Machine-learning estimates, not calculations

Y3Al5O12, diffusing Co interstitials in charge state +1, garnet | ML-predicted HSE06 | activation energy for migration: 0.65 eV
baddeleyite (ZrO2), nearest-neighbour pair of one Si atom in place of a host Zr atom and an extra K atom between lattice sites | estimated HSE06 (remark: shallow levels aren't counted) | +1/0 level, VBM-referenced: 4.6 eV
ZrSiO4 [I41/amd], S on O's site next to interstitial Cu | ML-estimated HSE06 | charge-conserving binding energy for S_O(0) + Cu_i(-1) → S_O–Cu_i(-1): 0.66 eV
zinc-blende GaSb, 1NN complex of the Cl_i defect with Zn substituting for Ga | ML-HSE06 (remark: shallow levels aren't counted) | transition level for 0/-2 relative to the VBM: 0.64 eV
2H-MoS2 [P63/mmc], nearest-neighbor pair of a beryllium interstitial and a rhenium atom occupying a molybdenum site | estimated HSE06 | binding energy (positive if they attract) (Re_Mo(+1) + Be_i(+2) → Re_Mo–Be_i(+3)): -0.98 eV
4H-SiC [P63mc], vacancy left by a missing Si atom next to substitutional Cu on the Si site | ML-HSE06 | charge-conserving binding energy for Cu_Si(-1) + v_Si(0) → Cu_Si–v_Si(-1): 0.73 eV
HfZrO4 [Pc], N on O's site next to a vacancy of Zr, an ordered alloy | ML-HSE06 (remark: shallow levels aren't counted) | location of ε(+3/+1) above the valence band edge: 1.88 eV
α-Al2O3, V_Al-Li_i complex | ML-predicted HSE06 | neutral-state association energy: 8.81 eV
crystalline InGaZnO4, with Ga and Zn ordered in rows, complex of lanthanum substituting for zinc and a missing gallium atom | surrogate HSE06 (remark: shallow levels aren't counted) | +1/-1 level, VBM-referenced: 1.43 eV
MgO [Fm-3m], Nb_Mg substitutional defect adjacent to substitutional Sc on the Mg site | estimated HSE06 | complex binding energy for total charge +4: -1.26 eV
bixbyite Sc2O3, nearest-neighbor pair of P at an O site and a Ga_Sc substitution | estimated HSE06 (remark: shallow levels aren't counted) | energy of the +3/+1 transition above the valence band top: 2.66 eV
diamond (C), first-neighbour pair formed by Be on the C sublattice and an interstitial Ni atom | ML-estimated HSE06 | energy released by the reaction Be_C(-1) + Ni_i(+1) → Be_C–Ni_i(0): 3.77 eV
β-Ga2O3, complex of interstitial F and a F_i interstitial | ML-predicted HSE06 | binding energy (positive if they attract) (between neutral defects): 0.86 eV
wurtzite GaN, Mn substituting for Ga as a nearest neighbour of Fe on the Ga sublattice | ML-estimated HSE06 (remark: shallow levels aren't counted) | ε(0/-1) − E_V: 1.59 eV
2H-AlN, one W atom in place of a host Al atom immediately neighbouring a single Ca atom replacing Al | estimated HSE06 | neutral binding energy: 3.59 eV
HfSiO4 [I41/amd], complex of Nb substituting for Hf and a vacancy on the Hf sublattice at nearest-neighbour separation | ML-HSE06 | fixed-charge binding energy (q = -4): 0.25 eV
ZnSe [F-43m], Ge(i)^+2, zinc-blende | ML-estimated HSE06 | kinetic barrier to long-range diffusion: 0.81 eV
bulk hexagonal BN, Hf_B-Fe_i complex | ML-predicted HSE06 | binding energy of the neutral pair: 1.63 eV
silicon, Cr_int carrying total charge +2 | estimated r2SCAN | migration barrier: 0.85 eV
BAs [F-43m], Be on interstitial sites carrying total charge +2, zinc-blende | ML-estimated r2SCAN | energy barrier for diffusion (excluding formation): 1.05 eV
CuAu-I ordered InGaAs2, Cd atom occupying a Ga site paired with Zn replacing a Ga atom, an ordered alloy | ML-estimated HSE06 (remark: shallow levels aren't counted) | transition level above valence band (0/-1): 0.06 eV
beta-Si3N4 [P63/m], Cd substituting for Si paired with Nb at a Si site | ML-estimated HSE06 | binding energy (positive if they attract) (Cd_Si(-2) + Nb_Si(+1) → Cd_Si–Nb_Si(-1)): 1.53 eV
tetragonal GeO2, Li on Ge's site next to N on O's site | ML-estimated HSE06 (remark: shallow levels aren't counted) | energy of the +4/+2 transition above the valence band top: 0.7 eV
HfO2, Cr_i carrying total charge +6, polar orthorhombic | surrogate r2SCAN | long-range migration barrier: 2.4 eV
bixbyite In2O3 [Ia-3], nearest-neighbor pair of a F interstitial and substitutional Sr on the In sublattice | ML-HSE06 (remark: shallow levels aren't counted) | position of the +1/0 level above the VBM: 0.42 eV
cubic GaAs, Mg on Ga's site next to Mg on Ga's site | surrogate HSE06 | charge-neutral pair binding energy: -0.05 eV
LiTaO3 [R3c], Co in interstitial configuration [0], rhombohedral | ML-estimated r2SCAN | migration enthalpy: 0.71 eV
wurtzite ZnO, Cl at an interstitial site directly beside a single Ga atom replacing Zn | ML-predicted HSE06 | energy released by the reaction Ga_Zn(+1) + Cl_i(+1) → Ga_Zn–Cl_i(+2): -0.65 eV
Ge, O in interstitial configuration, q = -2, diamond-cubic | ML-estimated HSE06 | migration barrier: 1.43 eV
La2O3 [P-3m1], Si on O moving with a neighbouring V_O with charge 0, hexagonal | ML-predicted r2SCAN | migration energy: 2.19 eV
rhombohedral LaAlO3, Fe on La's site next to Nb on Al's site | surrogate HSE06 | binding energy of the -1 complex: 0.71 eV
bromellite (BeO), Ti on Be's site next to interstitial Co | ML-predicted HSE06 | binding energy, neutral complex from neutral partners: 1.44 eV